Surrogate-model predictions

cubic NdPt2(110) deposited on cubic PbTe(110); ML-predicted r2SCAN+rVV10 (remark: this method failed a lab check: work of separation); work of separation per unit area: 1.51 J/m^2
Si2N2O(110)/Li(110) interface; ML-predicted r2SCAN+rVV10 (remark: this method failed its lab check); interface separation energy: 2.36 J/m^2
trigonal BaZnO2(01-12) deposited on tetragonal ZnSnAs2(100); ML-predicted r2SCAN+rVV10; work of separation per unit area: 1.33 J/m^2
monoclinic Nb2Se3(10-1) deposited on cubic Co2MnAl(111); ML-predicted r2SCAN+rVV10; work of separation per unit area: 2.06 J/m^2
orthorhombic HfGe2(010) deposited on cubic Rb2Se(110); ML-predicted r2SCAN+rVV10 (remark: this method failed a lab check: work of separation); work of separation per unit area: 0.7 J/m^2
Pm-3m NbRh3(100) on I41md NbAs(103); ML-predicted r2SCAN+rVV10; work of separation per unit area: 3.44 J/m^2
C2/m Nb6C5(021) on P63/mmc Re(10-10); ML-predicted r2SCAN+rVV10; work of separation per unit area: 5.07 J/m^2
Cmcm Zr3AlN(010) on Pm-3m BaMoO3(110); ML-predicted r2SCAN+rVV10; work of separation per unit area: 2.8 J/m^2